# Surrogate-model predictions for possibly hypothetical materials (not simulated directly)

| Compound | Space group | Theory | G [GPa] |
|---|---|---|---|
| AsGa2AlSe6 | No. 15 | ML-r2SCAN+rVV10 | 15 |
| YPtCuSb2 | No. 119 | ML-DFT (r2SCAN) | 16 |
| DyBiMgSe4 | No. 10 | ML-r2SCAN+rVV10 | 28 |
| Cu4Ge | No. 87 | ML-DFT (r2SCAN) | 45 |